Machine-learning estimates, not calculations

Calculations on Ag_N–V_N pair in rock-salt TiN with ML-r2SCAN yield a diffusion barrier of 3.46 eV.

Calculations on diffusing C interstitials with charge 0 in ZnO (wurtzite) with ML-estimated r2SCAN yield a diffusion barrier of 1.51 eV.

With ML-r2SCAN, we obtain for the H interstitial in charge state -1 in SiO2 [P3221] (α-quartz) a long-range migration barrier of 0.74 eV.

Calculations on interstitial B diffusion in YF3 [Pnma] (orthorhombic, charge -1) with ML-predicted HSE06 yield an activation energy for migration of 1.21 eV.

Calculations on C_O–V_O pair carrying total charge 0 in GeO2 [P42/mnm] (rutile) with estimated HSE06 yield an activation energy for migration of 2.88 eV.

With surrogate r2SCAN, we obtain for the 0 state of the Te_N-V_N pair in wurtzite AlN a migration enthalpy of 5.15 eV.

Calculations on the interstitial Ag atom in the -1 charge state in HfSiO4 (zircon-type) with ML-estimated HSE06 yield an energy barrier for diffusion (excluding formation) of 0.26 eV.

With ML-predicted r2SCAN, we obtain for Pt in interstitial configuration carrying total charge +2 in ZrSiO4 [I41/amd] (zircon-type) a migration barrier of 1.07 eV.